Surrogate-model predictions

According to estimated r2SCAN+rVV10, the tetragonal Zr₂Ni(101)/hexagonal Cd(0001) interface has a work per unit area to separate the interface into two free surfaces of 2.38 J/m^2.